Estimated by a model fitted to DFT

Within estimated r2SCAN+rVV10, Y₂BiO₂(001) [I4/mmm] on a Ba₂ZnN₂(110) [I4/mmm] substrate (remark: this method failed a lab check: work of separation) is found to have a separation work of 1.44 J m-2.